CaEu2Zn(111) slab (No. 123)
functional: ML-r²SCAN+rVV10
surface energy γ: 0.67 J/m2

ZnGaAsTe(11-20) slab (No. 160)
functional: ML-r²SCAN+rVV10
surface energy γ: 0.59 J/m2

P42/nmc ZrO2(100) on P212121 BaSiO3(001)
functional: ML-r²SCAN+rVV10 with HSE06 band edges
hole barrier from ZrO2 into BaSiO3: 0.79 eV

Sr0.5Pb0.5HfO3–AgTaO3 heterointerface, (001) orientation, at the in-plane lattice constant of YSc0.25In0.75O3
functional: an ML model of a dielectric-dependent hybrid + spin-orbit coupling
remark: this method failed a lab check
electron barrier from Sr0.5Pb0.5HfO3 into AgTaO3: -1.13 eV

Tl5InCl6 (I4/mmm)
functional: ML-r²SCAN+rVV10
electron effective mass: 0.39 m₀

tetragonal chalcocite (copper(I) sulfide), Zn_Cu
functional: ML-hybrid DFT (HSE06)
remark: further charges may be stable
(+/0) thermodynamic transition level above the valence band edge: 1.68 eV

a-Ge0.23As0.12Sb0.11Te0.54
functional: ML-r²SCAN+D3
remark: a learned potential made the glass
predicted band gap (tail states excluded): 0.98 eV

amorphous Ti81Ge11Nb8 oxide
functional: ML-r²SCAN+rVV10
remark: a learned potential made the glass
formation energy: -3.08 eV/atom

amorphous La89Zr11 oxide
functional: ML-DFT (r2SCAN)
remark: a learned potential made the glass
static relative permittivity: 26.7

Zr3Ni2In3 (No. 189)
functional: ML-r²SCAN, from the Fermi surface
⟨ħω_p⟩: 3.15 eV

In0.125Al0.0625Ga0.8125As–In0.1875Ga0.8125As0.25P0.75 heterointerface, (001) orientation, at the in-plane lattice constant of GaAs
functional: ML-HSE06 + spin-orbit coupling
remark: this method failed a lab check
hole barrier from In0.125Al0.0625Ga0.8125As into In0.1875Ga0.8125As0.25P0.75: 0.29 eV

Mg3Nb6O11(11-20)/FeSi(110)
functional: ML-r²SCAN+rVV10 with HSE06 band edges
hole barrier from Mg3Nb6O11 into FeSi: 0.06 eV